Estimated by a model fitted to DFT

formula & space group & system & theory & result \\
\hline
ordered Hf$_{0.5}$Zr$_{0.5}$O$_{2}$ & Pc & Cd on the Zr site neighboring In on the Hf site, ordered alloy phase & estimated hybrid DFT (HSE06) & E$_{bind}$ (energy cost of separating the pair) for Fermi level at the host's own trapped hole's level 0.44 eV \\
diamond cubic silicon & Fd$\bar{3}$m & substitutional Ag impurity neighboring a substitutional Ag impurity & estimated hybrid DFT (HSE06) & E$_{bind}$ (energy cost of separating the pair) for (Ag$_{Si}$–Ag$_{Si}$)$^{0}$ formed from Ag$_{Si}^{0}$ + Ag$_{Si}^{0}$ 1.71 eV \\
sinoite (disilicon dinitride oxide) & - & Ti on the Si site neighboring interstitial Co & ML-predicted hybrid DFT (HSE06) & E$_{bind}$ (energy cost of separating the pair) for (Ti$_{Si}$–Co$_{i}$)$^{2-}$ formed from Ti$_{Si}^{-}$ + Co$_{i}^{-}$ 0.3 eV \\
InGaZnO4 & P2/m & Ta on In's site next to interstitial Be, an ordered alloy & ML-estimated hybrid DFT (HSE06) & E$_{bind}$ (energy cost of separating the pair) for neutral pair from neutral constituents -0.77 eV \\
calcium fluoride & Fm$\bar{3}$m & Cd on the Ca site neighboring Na on the Ca site & ML-predicted hybrid DFT (HSE06) & E$_{bind}$ (energy cost of separating the pair) for E$_{F}$ at the CBM -0.63 eV \\
zinc-blende Si$_{0.5}$Ge$_{0.5}$ & - & Cd on the Si site neighboring interstitial F, ordered alloy phase & ML-hybrid DFT (HSE06) & E$_{bind}$ (energy cost of separating the pair) for (Cd$_{Si}$–F$_{i}$)$^{0}$ formed from Cd$_{Si}^{-}$ + F$_{i}^{+}$ 0.63 eV \\
cubic yttrium oxide & - & Ga on the Y site neighboring Mg on the Y site & ML-predicted hybrid DFT (HSE06) & E$_{bind}$ (energy cost of separating the pair) for neutral pair from neutral constituents 0.5 eV \\
theta-Al2O3 & C2/m & Ag on Al's site next to Na on Al's site & ML-predicted hybrid DFT (HSE06) & E$_{bind}$ (energy cost of separating the pair) for (Ag$_{Al}$–Na$_{Al}$)$^{3-}$ formed from Ag$_{Al}^{-}$ + Na$_{Al}^{2-}$ -0.43 eV \\
w-aluminum nitride & - & P on the Al site neighboring a vacant N site & ML-predicted hybrid DFT (HSE06) & E$_{bind}$ (energy cost of separating the pair) for (P$_{Al}$–Va$_{N}$)$^{+}$ formed from P$_{Al}^{0}$ + Va$_{N}^{+}$ 1.98 eV \\
cubic indium oxide & - & Si on the In site neighboring interstitial Cu & ML-estimated hybrid DFT (HSE06) & E$_{bind}$ (energy cost of separating the pair) for neutral pair from neutral constituents 0.36 eV \\
quartz-type germanium dioxide & - & Na on the Ge site neighboring interstitial N & ML-hybrid DFT (HSE06) & E$_{bind}$ (energy cost of separating the pair) for neutral pair from neutral constituents 4.23 eV \\
BN & F-43m & Na on B's site next to Ti on B's site & ML-predicted hybrid DFT (HSE06) & E$_{bind}$ (energy cost of separating the pair) for neutral pair from neutral constituents 4.03 eV \\